{"compound": "Mg0.875Cd0.125Te/Mg0.125Cd0.875Se heterostructure, strained to MgTe (001)", "method": "ML-HSE06 + SOC", "remark": "this method failed a lab check", "VBO (Cd0.125Mg0.875Te − Cd0.875Mg0.125Se) [eV]": 0.06}
{"compound": "HfNa2Te3", "space_group": "C2/m", "method": "ML-r2SCAN+rVV10", "conduction-band effective mass [mₑ]": 0.74}
{"compound": "In3Tl2NaI6", "space_group": "C2/m", "method": "ML-r2SCAN+rVV10", "conduction-band effective mass [mₑ]": 0.34}
{"compound": "V3Pd on Si(111), with segregated Mg", "method": "ML-r2SCAN with HSE06 band edges", "remark": "this method failed a lab check", "Schottky barrier Φ_n [eV]": 0.39}
{"compound": "BiZr2CaP2O11", "space_group": "Fmm2", "method": "ML-r2SCAN", "plasma frequency [eV]": 1.27}
{"compound": "PtCoO2 on GaN(000-1)", "method": "ML-r2SCAN with HSE06 band edges", "remark": "this method failed a lab check", "Schottky barrier Φ_n [eV]": 1.47}
{"compound": "LiLaCaTe3", "space_group": "P2_1/m", "system": "Va_Te defect", "method": "ML-DD-RSH-CAM", "remark": "further charges may be stable", "charge-state transition level (+/0) referenced to the VBM [eV]": 1.72}
{"compound": "Ni2Cr6Sc15Te12S8", "space_group": "P4/mmm", "method": "ML-r2SCAN", "shear modulus μ [GPa]": 43.5}
{"compound": "Be3CdS4", "space_group": "P2", "system": "one beryllium and one cadmium atom with their lattice sites swapped, charge: 0", "method": "ML-r2SCAN", "E_f (close antisite pair) [eV]": -0.18}
{"compound": "LaBa3BC25F5", "space_group": "P3", "method": "ML-r2SCAN", "remark": "without LO-TO splitting", "top zone-centre optical mode [cm-1]": 1316}
{"compound": "TaS2(0001) on Si(111), fit 3", "method": "ML-r2SCAN+rVV10", "remark": "this method failed a lab check", "W_sep [J/m2]": 1.57}
{"compound": "amorphous Sn60Ga19Se21", "method": "ML-r2SCAN+rVV10", "remark": "a learned potential made the glass", "Young's modulus of elasticity [GPa]": 45.1}
{"compound": "Rb4Ba3SrY4Se12", "space_group": "P21/c", "method": "ML-r2SCAN+rVV10", "remark": "without LO-TO splitting", "top zone-centre optical mode [cm-1]": 204}
{"compound": "chromium diboride (CrB2)", "space_group": "P6/mmm", "system": "(30-31) slab", "method": "ML-r2SCAN", "E_vac − E_F [eV]": 4.75}
{"compound": "CoAlF6", "space_group": "P-1", "system": "(10-1) surface", "method": "ML-r2SCAN", "surface formation energy [J/m2]": 0.69}
{"compound": "amorphous Co64B17W19", "method": "ML-r2SCAN", "remark": "a learned potential made the glass", "material density [g/cm³]": 11.45}
{"compound": "K2Se3(100) on MgO(100), fit 2", "method": "ML-r2SCAN+rVV10", "remark": "this method failed a lab check", "W_sep [J/m2]": 0.25}
{"compound": "AlMg4Na3As4N6", "space_group": "C2", "method": "ML-r2SCAN", "remark": "without LO-TO splitting", "top zone-centre optical mode [cm-1]": 1031}
{"compound": "BiHo4LiTe2S6", "space_group": "R-3m", "system": "(0001) slab", "method": "an ML model of the study of adsorption in HSE06+D4 (starting from r2SCAN's structures)", "adsorption energy of fluorine from HSE06 with the D4 dispersion correction [eV]": 1.15}
{"compound": "Hf3H5C7BrO9", "space_group": "P-1", "method": "ML-r2SCAN+rVV10", "conduction-band effective mass [mₑ]": 4.8}
{"compound": "K2MnF5·Cs2O", "space_group": "Cmcm", "method": "ML-HSE06", "predicted band gap E_g [eV]": 3.82}
{"compound": "La2CdBaO2F6", "space_group": "P4mm", "method": "ML-r2SCAN, quasi-harmonic to first order", "r²SCAN orientation-averaged coefficient of linear thermal expansion at room temperature [ppm/K]": 15.3}
{"compound": "Zr2Si deposited on Ga2AsP(001)", "method": "ML-r2SCAN", "interfacial energy [J/m2]": 0.09}
{"compound": "TaPd2 deposited on AlSb(001)", "method": "ML-r2SCAN", "interfacial energy [J/m2]": 0.17}